A fitted model's guesses for materials that may not exist (not calculations).

| Compound | Space group | System | Functional | Remark | Result |
|---|---|---|---|---|---|
| monoclinic ScGa2AlSe6 | C2/c | - | ML-r²SCAN+rVV10 | - | shear elastic modulus 26.0 GPa |
| a-Ca0.39Mo0.35Co0.26 | - | - | ML-r²SCAN | a learned potential made the glass; the modulus is about 15% above a fully relaxed glass's | elastic modulus (E) 41.1 GPa |
| LaIrZn3 | Cmcm | - | ML-r²SCAN | - | K_0 94 GPa |
| Cr | Im-3m | dilute V solute | ML-r²SCAN | - | dissolution energy from the elemental solute 0.17 eV |